Machine-learning estimates for materials that may not exist

## Hf2BaO5 (C2/m, No. 12), manganese atom occupying a hafnium lattice site, growth conditions giving the lowest defect formation energy
ML-r2SCAN with HSE06 band edges results
remark: further charges may be stable
defect formation energy at mid-gap: 0.76 eV

## scheelite-type ZnSrF4, lanthanum atom occupying a strontium lattice site, growth conditions giving the lowest defect formation energy
ML-r2SCAN with HSE06 band edges results
remark: further charges may be stable
defect formation energy at mid-gap: -1.31 eV

## Pd3K6Br4Cl8 (Amm2, No. 38), sulfur atom occupying a chlorine lattice site
an ML model of the study of a defect (r2SCAN+rVV10, against HSE06's band edges) results
remark: further charges may be stable
defect formation energy for a midgap Fermi level, minimized over the allowed atomic chemical potentials: 2.23 eV

## GaCa3N3 (P4/mmm, No. 123), interstitial calcium, growth conditions giving the lowest defect formation energy
ML-r2SCAN with HSE06 band edges results
remark: further charges may be stable
defect formation energy at mid-gap: 2.95 eV

## Ga5Bi3O12 (Ia-3d, No. 230), chlorine atom occupying an oxygen lattice site, growth conditions giving the lowest defect formation energy
ML-r2SCAN with HSE06 band edges results
remark: further charges may be stable
defect formation energy at mid-gap: 2.88 eV

## Ti2OAs2 (P1, No. 1), zirconium atom occupying a titanium lattice site
an ML model of the study of a defect (r2SCAN, against HSE06's band edges) results
remark: further charges may be stable
defect formation energy for a midgap Fermi level, minimized over the allowed atomic chemical potentials: 0.54 eV

## GaLu5Se9 (P-1, No. 2), interstitial selenium, growth conditions giving the lowest defect formation energy
ML-r2SCAN with HSE06 band edges results
remark: further charges may be stable
defect formation energy at mid-gap: 1.21 eV

## lithium orthophosphate (Pmn21, No. 31), strontium atom occupying a lithium lattice site, growth conditions giving the lowest defect formation energy
ML-r2SCAN with HSE06 band edges results
remark: further charges may be stable
defect formation energy at mid-gap: 1.42 eV

## half-Heusler AlLiGe, magnesium atom occupying a lithium lattice site, growth conditions giving the lowest defect formation energy
ML-r2SCAN with HSE06 band edges results
remark: further charges may be stable
defect formation energy at mid-gap: 0.39 eV

## GaCuTeSe (I212121, No. 24), nickel atom occupying a gallium lattice site
an ML model of the study of a defect (r2SCAN+rVV10, against HSE06's band edges) results
remark: further charges may be stable
defect formation energy for a midgap Fermi level, minimized over the allowed atomic chemical potentials: 0.42 eV

## B4SiC4 (P63mc), interstitial Fe
an ML model of the study of a defect (r2SCAN, against HSE06's band edges) results
remark: further charges may be stable
defect formation energy for a midgap Fermi level, minimized over the allowed atomic chemical potentials: 4.93 eV

## magnesium selenide (P63mc, No. 186), selenium antisite on the magnesium site, growth conditions giving the lowest defect formation energy
ML-r2SCAN+rVV10 with HSE06 band edges results
remark: further charges may be stable
defect formation energy at mid-gap: 1.78 eV

## kesterite ZnCu2GeTe4, iron atom occupying a copper lattice site, growth conditions giving the lowest defect formation energy
ML-r2SCAN+rVV10 with HSE06 band edges results
remark: further charges may be stable
defect formation energy at mid-gap: 0.64 eV

## Ca2TiO4 (Pbam), Ca vacancy, in the growth that favours it most
ML-r2SCAN with HSE06 band edges results
remark: further charges may be stable
defect formation energy at mid-gap: 0.67 eV

## Mo9Ag2Mg3Sr3S16 (Pna21, No. 33), rhenium atom occupying a molybdenum lattice site, growth conditions giving the lowest defect formation energy
ML-r2SCAN+rVV10 with HSE06 band edges results
remark: further charges may be stable
defect formation energy at mid-gap: 1.07 eV

## Al3LuC3 (Pbca, No. 61), silicon atom occupying an aluminum lattice site, growth conditions giving the lowest defect formation energy
ML-r2SCAN with HSE06 band edges results
remark: further charges may be stable
defect formation energy at mid-gap: -0.08 eV

## Be2SrN2 (I4/mcm, No. 140), europium atom occupying a strontium lattice site, growth conditions giving the lowest defect formation energy
ML-r2SCAN with HSE06 band edges results
remark: further charges may be stable
defect formation energy at mid-gap: -0.14 eV

## Al2C3O9 (I213, No. 199), nitrogen atom occupying an oxygen lattice site, growth conditions giving the lowest defect formation energy
ML-r2SCAN with HSE06 band edges results
remark: further charges may be stable
defect formation energy at mid-gap: 3.14 eV

## α-magnesium orthogermanate, lithium atom occupying a magnesium lattice site
an ML model of the study of a defect (r2SCAN, against HSE06's band edges, with one trapped carrier's self-interaction removed) results
remark: further charges may be stable
defect formation energy for a midgap Fermi level, minimized over the allowed atomic chemical potentials: 0.70 eV

## MgGe2B12 (C2/m, No. 12), silver in an interstitial position, growth conditions giving the lowest defect formation energy
ML-r2SCAN with HSE06 band edges results
remark: further charges may be stable
defect formation energy at mid-gap: 3.29 eV

## copper magnesium tin selenide (I-4, No. 82), antimony atom occupying a tin lattice site, growth conditions giving the lowest defect formation energy
ML-r2SCAN with HSE06 band edges results
remark: further charges may be stable
defect formation energy at mid-gap: 0.69 eV

## silver bismuth sulphide (R-3m, No. 166), vacancy on the bismuth sublattice, growth conditions giving the lowest defect formation energy
ML-r2SCAN with HSE06 band edges results
remark: further charges may be stable
defect formation energy at mid-gap: 0.40 eV

## Bi4Cu3La3 (I-43d, No. 220), hydrogen in an interstitial position
an ML model of the study of a defect (r2SCAN+rVV10, against HSE06's band edges) results
remark: further charges may be stable
defect formation energy for a midgap Fermi level, minimized over the allowed atomic chemical potentials: 1.35 eV

## Ti11Li4O24 (P1, No. 1), carbon atom occupying an oxygen lattice site, growth conditions giving the lowest defect formation energy
ML-r2SCAN with HSE06 band edges results
remark: further charges may be stable
defect formation energy at mid-gap: 1.90 eV